Ti4RuPd in #146
functional: ML-r2SCAN
free-carrier plasma frequency: 2.56 eV

La3Cr5Fe9C15 in #212
functional: ML-r2SCAN
free-carrier plasma frequency: 1.07 eV